Approximate values from a learned model for known or invented materials

formula; theory; remark; formation energy E_f [eV per atom]
amorphous La48Si41Zn11 oxide; ML-r²SCAN+rVV10; a learned potential made the glass; -3.31